# Learned estimates of DFT results for real and hypothetical materials (not calculations)

With ML-r2SCAN meta-GGA, we obtain for the (01-18) facet of aluminum vanadium oxide (Al3VO6) (R3) a valence band maximum below the vacuum level of 4.6 eV.

Calculations on the (10-10) surface of CsUO2(NO3)3 (R-3c) (from the bulk band edges) with ML-HSE06 hybrid DFT yield a valence band maximum below the vacuum level of 9.1 eV.

Calculations on the (110) facet of barium magnesium fluoride (Ba2MgF6) (Cmce) (from the bulk band edges) with ML-HSE06 hybrid DFT yield a valence band maximum below the vacuum level of 8.4 eV.

With ML-r2SCAN+rVV10, we obtain for the (010) facet of LaInTeS (Cc) a surface energy γ of 0.6 J/m^2.

With ML-r2SCAN+rVV10, we obtain for C7H5Br2GeS (P21/c) a hole mass of 3 m_0.

With ML-r2SCAN meta-GGA, we obtain for intermetallic Sc2NiInGa4 (Amm2) an estimated band gap of 0.0 eV.

Calculations on the (001) facet of magnesium zirconium selenide (MgZr4Se8) (C2/m) with ML-RPBE yield a RPBE Ead(OOH) of 2.7 eV.

With ML-HSE06 with spin–orbit coupling, we obtain for AlGaP (Al content 56.25%)/SiGe (Ge content 18.75%) on GaAs(001) (remark: this method failed a lab check) a valence band offset ΔEv (positive if lower in Si0.8125Ge0.1875) of -0.6 eV.

Calculations on the (10-2) facet of PtC8S4Cl12 (P21/c) with ML-r2SCAN+D4 yield a valence band maximum below the vacuum level of 6.5 eV.

With ML-r2SCAN meta-GGA, we obtain for Sr8Te (P-62m) (remark: without LO-TO splitting) a highest phonon wavenumber at q = 0 (without LO–TO splitting) of 128 1/cm.

Calculations on AgBiW2Se8 (I-4) (at 300 K) with ML-r2SCAN meta-GGA yield an isotopically pure lattice thermal conductivity of 0.7 W m-1 K-1.

With ML-r2SCAN meta-GGA, we obtain for Rh at infinite dilution in Al (P63/mmc) a solution energy E_sol (elemental solute reference) of -2.2 eV.